Estimates, from a fitted model

# ML-estimated band gap [electron volts]
SrSF: 2.8
Sb4Ge2.17Si0.83O12 [I-43d]: 4.2
Ba3WBr2O5: 4.1
Cs$_5$Al$_2$SiAs$_5$: 1.5
K$_6$RbDyAg$_{12}$Se$_{11}$: 1.4
Cu$_5$Cd(Bi$_2$S$_5$)$_3$: 0.74
Ca2CuP2O8: 3.3
Sn$_{0.98}$Si$_{0.02}$Te: 0.24
GeSbS$_2$Cl: 2.1
SrBaS$_4$Ge [P2$_1$/m, no. 11]: 3.4
H$_{12}$BiC$_3$Cl$_3$N$_6$O$_3$ [Cc, no. 9]: 3.8
Ag2In2SiS6: 2.4
Bi1.37Sb0.63Te3: 0.15
NaTaSe$_3$: 0.9
CuHgAsS3: 1.5
VLa(SeO$_4$)$_2$ [P2$_1$/c, no. 14]: 2.8